Machine-learning estimates, not calculations

[ML-estimated r2SCAN+rVV10] cubic Nb₃Sn(100) on top of cubic LaPt₂(100): separation work = 3.78 J m-2
[ML-estimated r2SCAN+rVV10] hexagonal PtSb(101̄1) on top of tetragonal CsN₃(101) (remark: this method failed a lab check: work of separation): separation work = 0.57 J m-2
[ML-estimated r2SCAN+rVV10] P42/nmc Nb4O5(101) on Pmc21 AlInN2(110) [wurtzite (10-10)] (remark: this method failed a lab check: work of separation): separation work = 2.22 J m-2
[ML-estimated r2SCAN+rVV10] fcc Al(110) on top of anti-PbCl2-type Cs₂S(100) (remark: this method failed a lab check: work of separation): separation work = 0.33 J m-2
[ML-estimated r2SCAN+rVV10] monoclinic ScAl₃N₄(010) [wurtzite (11-20)] on top of perovskite GdScO₃(110): separation work = 2.56 J m-2
[ML-estimated r2SCAN+rVV10] hexagonal NbSi₂(101̄0) on top of hexagonal Co(0001): separation work = 4.06 J m-2
[ML-estimated r2SCAN+rVV10] tetragonal SrS₂(001) on top of cubic TiPtSn(100): separation work = 2.67 J m-2
[ML-estimated r2SCAN+rVV10] interface between Na(110) and ZrSi(210) (remark: this method has passed no lab check, and failed one on pairs that react): ideal work of separation (W_sep) = 1.06 J m-2
[ML-estimated r2SCAN+rVV10] orthorhombic BaAg₂(011) on top of orthorhombic Nb₂B₃(010): separation work = 1.88 J m-2
[ML-estimated r2SCAN+rVV10] Im-3m W(111) on I41/amd YSi2(101): separation work = 4.38 J m-2
[ML-estimated r2SCAN+rVV10] Pmc21 AlInN2(100) [wurtzite (11-20)] on Fm-3m Rb2Te(111): separation work = 0.42 J m-2
[ML-estimated r2SCAN+rVV10] interface between Y(0001) and B-terminated YB₂(0001) (remark: this method has passed no lab check, and failed one on pairs that react): ideal work of separation (W_sep) = 5.33 J m-2
[ML-estimated r2SCAN+rVV10] Cd(0001) on CaF2(110) (fluorite structure) (remark: this method failed a lab check: a work of adhesion's change between two substrates): ideal work of separation (W_sep) = 0.39 J m-2
[ML-estimated r2SCAN+rVV10] Fm-3m Cu(111) on C2/m TaSb2(20-1): separation work = 2.15 J m-2
[ML-estimated r2SCAN+rVV10] tetragonal AlGaAs₂(112) [zincblende (110)] on top of orthorhombic LaGaO₃(100): separation work = 1.73 J m-2
[ML-estimated r2SCAN+rVV10] I4/mcm Ta2Si(211) on Im-3 IrSb3(110) (remark: this method failed a lab check: work of separation): separation work = 2.82 J m-2
[ML-estimated r2SCAN+rVV10] hexagonal YCu₅(112̄1) on top of trigonal Te(101̄0) (remark: this method failed a lab check: work of separation): separation work = 1.89 J m-2
[ML-estimated r2SCAN+rVV10] orthorhombic YGe(010) on top of fluorite CaF₂(110) (remark: this method failed a lab check: work of separation): separation work = 1.12 J m-2
[ML-estimated r2SCAN+rVV10] Cmcm Hf3AlN(001) on Fm-3m ZrN(100): separation work = 2.49 J m-2
[ML-estimated r2SCAN+rVV10] C2/m NbAs2(20-1) on Cmce Bi2TeO6(110) (remark: this method failed a lab check: work of separation): separation work = 1.36 J m-2
[ML-estimated r2SCAN+rVV10] interface between Pd(111) and N-terminated tungsten carbide-structured TaN(101̄2) (remark: this method has passed no lab check, and failed one on pairs that react): ideal work of separation (W_sep) = 2.41 J m-2
[ML-estimated r2SCAN+rVV10] interface between Fe(110) and Ti-terminated Ti₅Si₃(101̄1) (remark: this method has passed no lab check, and failed one on pairs that react): ideal work of separation (W_sep) = 4.25 J m-2
[ML-estimated r2SCAN+rVV10] tetragonal CoPt(101) on top of rhombohedral Ni₃C(101̄4): separation work = 3.88 J m-2
[ML-estimated r2SCAN+rVV10] monoclinic Nb₂Se(001) on top of trigonal CaIr₂P₂(101̄0) (remark: this method failed a lab check: work of separation): separation work = 1.56 J m-2
[ML-estimated r2SCAN+rVV10] interface between La(001) and ScB₂(101̄1) (remark: this method has passed no lab check, and failed one on pairs that react): ideal work of separation (W_sep) = 2.18 J m-2
[ML-estimated r2SCAN+rVV10] Im-3m Na(110) on Cmc21 WP2(010): separation work = 1.4 J m-2
[ML-estimated r2SCAN+rVV10] tetragonal CuBSe₂(110) on top of zircon-type CaCrO₄(101): separation work = 0.84 J m-2
[ML-estimated r2SCAN+rVV10] I-4 Cu2ZnSnS4(100) on I4/mmm BaO2(001): separation work = 0.35 J m-2
[ML-estimated r2SCAN+rVV10] hexagonal HfB₂(101̄1) on top of trigonal TiTe₂(0001): separation work = 0.88 J m-2
[ML-estimated r2SCAN+rVV10] interface between Au(111) and Ti-terminated CaTiO₃(010) (remark: this method failed a lab check: a work of adhesion's change between two substrates): ideal work of separation (W_sep) = 0.81 J m-2
[ML-estimated r2SCAN+rVV10] interface between Fe(110) and HfSi₂(101) (remark: this method has passed no lab check, and failed one on pairs that react): ideal work of separation (W_sep) = 4.37 J m-2
[ML-estimated r2SCAN+rVV10] Fd-3m Si(111) on Immm CsS(010): separation work = 0.81 J m-2